Estimated by a model fitted to DFT

ML-estimated r2SCAN+rVV10 run on Fm3̄m GdSb (100) deposited on Pm3̄m KHgF₃ (100) (remark: this method failed a lab check: work of separation) finished: ideal work of separation = 3.47 J/m²